Pd (001) on top of BeO (112̄0); ML-r2SCAN+rVV10 (remark: this method failed a lab check); ideal work of separation 0.91 J/m2
monoclinic Hg₃In₂Se₆(201̄) (space group C2, No. 5); ML-r2SCAN; surface energy per unit area 0.27 J/m2
a-Ge₁₇Se₅₈S₂₅ (at.%); ML-r2SCAN (remark: a learned potential made the glass); dielectric constant κ (static) 6.77
triclinic Bi₄(Te₄O₁₀)(SO₄)₄ (space group P1̄, No. 2); ML-r2SCAN; modulus of rigidity (G) 23.8 GPa